Formula & Space group & System & Method & Result \\
\hline
Fr3Tl2Cl9 & #167 & - & ML-r2SCAN+rVV10 shifted to the HSE06 gap & index of refraction n for 589 nm light 1.9 \\
ScHg4Zn3 & P4/mmm & - & ML-DFT-r2SCAN & plasmonic quality factor −ε1/ε2 at 633 nm 0.5 \\
SrAg3Ge & #129 & - & ML-DFT-r2SCAN & hyperbolic window width 0.00 eV \\
MgMoN2 & R3m & - & ML-DFT-r2SCAN & zero-point vibrational energy (ZPVE) 84 meV/atom \\
Ca3Ta3Ti2C8 & #11 & - & ML-DFT-r2SCAN & reflectivity (550 nm) 42 % \\
Na6Ca2Mn15ZnO40 & #13 & - & ML-HSEsol & atomic volume 11 Å³ per atom \\
ScZn2In4 & P4/mmm & - & ML-DFT-r2SCAN & bulk modulus divided by modulus of rigidity 2.2 \\
Sr6O3Se2S & #12 & at T = 300 K & ML-r2SCAN+rVV10 & median MFP of heat-carrying phonons 26 nm \\